Surrogate-model predictions for real and hypothetical materials.

crystal; symmetry; theory; static dielectric constant ε_0
AlBi7Si8O28; C2, #5; ML-HSE06+D3; 17.1